# Surrogate-model predictions for known or invented materials

We ran ML-r²SCAN+rVV10 with HSE06 band edges on a trigonal silica(01-11)/cubic calcium selenide (100) heterostructure and found that its valence-band offset (film minus the substrate) is -3.26 eV.
When Fddd Sc2S3(001) on Fd-3m Si(111) is calculated with ML-r²SCAN+rVV10 with HSE06 band edges, the valence-band offset (film minus the substrate) is -1.15 eV.